Properties predicted by machine learning for known or invented materials:

Compound, Space group, Functional, Interband ε2 (1 eV)
Ga₃In₆Sc, No. 127, ML-r²SCAN, 82
CoRhMg₃, No. 63, ML-r²SCAN, 37.0
AgBiLa₂, No. 166, ML-r²SCAN+rVV10, 21.4
HfPd5Au4, C2/m, ML-r²SCAN, 36.9